Formula	Theory	Remark	Formation energy [eV atom⁻¹]
amorphous Fe55Ni14B26Al5	ML-DFT-r2SCAN	a learned potential made the glass	-0.05
amorphous silicon tellurium zinc oxide (Te/(Si+Te+Zn) = 0.2, Zn/(Si+Te+Zn) = 0.1)	ML-r²SCAN+rVV10	a learned potential made the glass	-2.48
amorphous Ni53In40Si7 oxynitride with 50% N	ML-r²SCAN+rVV10	a learned potential made the glass	-0.87
amorphous hafnium lutetium germanium oxide (Lu/(Hf+Lu+Ge) = 0.25, Ge/(Hf+Lu+Ge) = 0.09)	ML-r²SCAN+rVV10	a learned potential made the glass	-3.57
a-Si0.736N0.264:H (13 at.% H, density 2.283 g/cm³)	ML-r²SCAN+rVV10	a learned potential made the glass	-0.24
amorphous niobium tantalum titanium oxide (Ta/(Nb+Ta+Ti) = 0.32, Ti/(Nb+Ta+Ti) = 0.32)	ML-r²SCAN+rVV10	a learned potential made the glass	-3.03
amorphous hafnium titanium tantalum oxide (Hf0.78Ti0.11Ta0.11O2.055)	ML-r²SCAN+rVV10	a learned potential made the glass	-3.60
a-Ga-Te-Se (31 at.% Te and 20 at.% Se, balance Ga)	ML-r²SCAN+rVV10	a learned potential made the glass	-0.38
amorphous indium silicon tin oxide (In0.79Si0.13Sn0.08O1.605)	ML-r²SCAN+rVV10	a learned potential made the glass	-1.95
amorphous Si45Hf41Te14 oxide	ML-r²SCAN+rVV10	a learned potential made the glass	-2.98
amorphous Hf77Sb23 oxynitride with 22% N	ML-r²SCAN+rVV10	a learned potential made the glass	-2.83
a-Hf-Te-O (cation ratio Hf:Te = 69:31)	ML-r²SCAN+rVV10	a learned potential made the glass	-2.90